Surrogate-model predictions for materials that may not exist (not calculations)

(0001) strontium disilicide surface (P6/mmm) by ML-r2SCAN -> work function Φ 3.79 eV
Ga2AsP (R3m), P vacancy by ML-r2SCAN with HSE06 band edges (remark: further charges may be stable) -> (0/-1) thermodynamic transition level above the valence band edge 0.71 eV
NiAl(110) deposited on LaScO₃(001) by ML-r2SCAN+rVV10 with HSE06 band edges -> n-type Schottky barrier height 2.23 eV
(102) PZr₃ surface (I4̄) by ML-r2SCAN -> oxygen adsorption energy calculated with the r²SCAN functional -3.64 eV
La₃Mg₂S₈Ti (R3̄m) by ML-r2SCAN (remark: without LO-TO splitting) -> highest-frequency Γ mode without LO–TO splitting 349 cm-1
(110) AuPt₄Se₈ surface (F4̄3m) by ML-r2SCAN -> surface formation energy 0.48 J/m^2
MnPd(110)/Y₂Si₂O₇(110) by ML-r2SCAN+rVV10 with HSE06 band edges (remark: this method failed a lab check) -> n-type Schottky barrier height 2.18 eV
Ca3B2S6 (C2/c) by ML-r2SCAN -> hole mass 1.06 m0
(101̄) CoHf₄Zr₄ surface (C2/m) by ML-r2SCAN -> surface formation energy 1.75 J/m^2
GaNa₂O₃Rb (Pmmn), V_O, in the growth regime where the defect forms most readily by ML-r2SCAN with HSE06 band edges (remark: further charges may be stable) -> formation energy with the Fermi level at midgap 0.49 eV
(116) BiScSr surface (I4/mmm) by ML-PBEsol -> surface formation energy 0.70 J/m^2
Ga₄O₁₅Ra₆Y₂ (P2/c) by ML-r2SCAN -> shear elastic modulus 46.5 GPa